{"compound": "La2Bi5Sb4As5S24", "space_group": "P-1", "method": "ML-HSE06 with spin-orbit coupling", "estimated VBM–CBM gap [eV]": 1.84}